Neural-network predictions

Q: What does ML-r²SCAN give for Sc6Al4Ga8Si3Ge3 (Amm2, no. 38)?
A: The bulk elastic modulus is 89 GPa.

Q: What does ML-r²SCAN give for Ba2Sr6Au (Fm-3m, no. 225)?
A: The bulk elastic modulus is 12.3 GPa.

Q: What does ML-r2SCAN+rVV10 give for CaMn2As2 (P-3m1, no. 164)?
A: The bulk elastic modulus is 62 GPa.

Task: estimate the ML-r2SCAN+rVV10 result for B9Sb4As3Pt12 (Pm).
Answer: bulk elastic modulus 155 GPa

Task: estimate the ML-r²SCAN result for Li2SrCaAl6N8 (P42/m).
Answer: bulk elastic modulus 145 GPa

Task: estimate the ML-r²SCAN result for Ca3Mg3Zn8 (Immm).
Answer: bulk elastic modulus 50.8 GPa

Q: What does ML-GGA-PBEsol give for Zr4Ag5Ta3 (P-6m2, no. 187)?
A: The bulk elastic modulus is 134 GPa.

Task: estimate the ML-r²SCAN result for HfCu2Zn (P2/m, no. 10).
Answer: bulk elastic modulus 138 GPa